# Output of a DFT surrogate for known or invented materials (not calculations)

[ML-r2SCAN] tetragonal AlNbTe in P4/nmm, tetragonal: bulk elastic modulus = 47.3 GPa
[ML-r2SCAN+rVV10] hexagonal Zr10AlBrN7 in P63/mmc, hexagonal: bulk elastic modulus = 192 GPa
[ML-r2SCAN+rVV10] tetragonal ZnHg7Ge4S16 in I-42m, tetragonal: bulk elastic modulus = 40.7 GPa
[ML-r2SCAN] hexagonal ScAsP in P63/mmc, hexagonal: bulk elastic modulus = 92 GPa
[ML-r2SCAN] orthorhombic Gd3VO7 in C2221, orthorhombic: bulk elastic modulus = 152 GPa
[ML-r2SCAN] monoclinic Ti3Mn6Cr18PdRh5 in C2/m, monoclinic: bulk elastic modulus = 120 GPa
[ML-r2SCAN] Al2In3GaO8 in I-42m: bulk elastic modulus = 148 GPa
[ML-r2SCAN] orthorhombic Tc3Te in Iba2, orthorhombic: bulk elastic modulus = 146 GPa
[ML-PBEsol] MnGaPo2 in Pm-3: bulk elastic modulus = 34.4 GPa
[ML-r2SCAN+U] rhombohedral KMnNbO4 in R-3, rhombohedral: bulk elastic modulus = 42.6 GPa
[ML-r2SCAN] monoclinic YIn2Au3O9 in P21, monoclinic: bulk elastic modulus = 146 GPa
[ML-r2SCAN+rVV10] tetragonal Tl8PbAlSb6 in I4/m, tetragonal: bulk elastic modulus = 35.7 GPa
[ML-r2SCAN] triclinic BaSrO4C4 in P-1, triclinic: bulk elastic modulus = 57 GPa
[ML-r2SCAN] orthorhombic La50Y3Ag7Pt14 in Ama2, orthorhombic: bulk elastic modulus = 42.1 GPa
[ML-r2SCAN+rVV10] triclinic Cu(Si3H6O)2(AsSiN)2 in P-1, triclinic: bulk elastic modulus = 15.3 GPa
[ML-r2SCAN] tetragonal RaSi2P2 in P42mc, tetragonal: bulk elastic modulus = 61 GPa
[ML-r2SCAN] orthorhombic Al8CuGe2 in Immm, orthorhombic: bulk elastic modulus = 83 GPa
[ML-r2SCAN] Ti3Te3Pd14Rh12 in Cm: bulk elastic modulus = 189 GPa
[ML-r2SCAN+rVV10] tetragonal LiBiO2 in P4mm, tetragonal: bulk elastic modulus = 53 GPa
[ML-r2SCAN] tetragonal Y5Cd2Bi in I4/mcm, tetragonal: bulk elastic modulus = 56 GPa
[ML-r2SCAN] tetragonal Pb5Ge3 in I4/mcm, tetragonal: bulk elastic modulus = 45.4 GPa
[ML-r2SCAN] Hf2Ge3Ti in Pnnm: bulk elastic modulus = 134 GPa
[ML-r2SCAN] rhombohedral Zn2GeTe3 in R3m, rhombohedral: bulk elastic modulus = 43.7 GPa
[ML-r2SCAN] trigonal Zr4TiV3Sn3W2 in P-3m1, trigonal: bulk elastic modulus = 132 GPa